Properties predicted by machine learning for possibly hypothetical materials

Compound, Symmetry, System, Method, κph with boundary scattering for 100 nm grains [W/(m·K)]
La₄Fe₃MnO₁₂, P1̄, T = 300 K, ML-r2SCAN+U, 2.6
AgBiPtS3, P212121, at 300 K, ML-r2SCAN, 0.9
Ca₂SiSe₄, Ama2, T = 300 K, ML-r2SCAN+rVV10, 0.7
ordered CaTe₀.₂₅Se₀.₇₅, R3m, T = 300 K, ML-r2SCAN+rVV10, 2.4
Lu₂S₃, Ia3̄, T = 300 K, ML-r2SCAN, 2.5
BaFe₂O₄, Fd3̄m, T = 300 K, ML-r2SCAN+U, 2.7
Sr₂GeS₄, Ama2, T = 300 K, ML-r2SCAN+rVV10, 0.7
Cu₂CdSnSeTe₃, P1, T = 300 K, ML-r2SCAN, 2.1
Gd₅Y₃O₁₂, I2₁2₁2₁, T = 300 K, ML-r2SCAN, 5
RbVO₂(IO₃)₂, P1̄, T = 300 K, ML-r2SCAN, 0.8
Be2YTaO6, P21/c, at 300 K, ML-r2SCAN, 3.7
K₂Na₉Fe₈Cl₉O₄₀, P1, T = 300 K, ML-r2SCAN+U, 1.0
Si₃P₄, P4̄3m, T = 300 K, ML-r2SCAN, 17
chalcopyrite ZnSnSb₂, -, T = 300 K, ML-r2SCAN+rVV10, 5
Ag₂RuSnS₄, I4̄, T = 300 K, ML-r2SCAN, 0.7
La3BiS6, P21/m, at 300 K, ML-r2SCAN, 0.9
PSe, P2₁/c, T = 300 K, ML-r2SCAN+rVV10, 0.7
Pm₂Mg₃Zr₃Al₉N₁₇, Pmm2, T = 300 K, ML-r2SCAN, 7
Rb₂GdF₅, Pnma, T = 300 K, ML-r2SCAN, 0.9
KLi₄AuI₄O₁₅, P2₁/m, T = 300 K, ML-r2SCAN, 1.1
Ra₁₀Sr₃Al₄Cd₂Ga₆As₂₀, C2/m, T = 300 K, ML-r2SCAN+rVV10, 0.7
Co₂(OH)₃Cl, P1, T = 300 K, ML-r2SCAN+U, 2.9
Ga6SnIO13F3, Cm, at 300 K, ML-r2SCAN, 3.8
Ba₃La₃Al₆RuO₁₉, P3̄1m, T = 300 K, ML-r2SCAN, 2.9
Zn₂AlTaO₆, R3, T = 300 K, ML-r2SCAN+U, 3.0
CeGe₂BrN₅, P31m, T = 300 K, ML-r2SCAN, 6
Gd3HgAlS7, Cm, at 300 K, ML-r2SCAN, 0.8
Y₂CaO₅, Pnma, T = 300 K, ML-r2SCAN+U, 3.4
Sr2LaTaO6, P21/c, at 300 K, ML-r2SCAN, 1.7
ordered Mg₀.₂Cd₀.₈Se, R3m, T = 300 K, ML-r2SCAN+rVV10, 2.6
BaBr₂, Pnma, T = 300 K, ML-r2SCAN, 0.6
WMoTe₂Se₂, P6̄m2, T = 300 K, ML-r2SCAN+rVV10, 11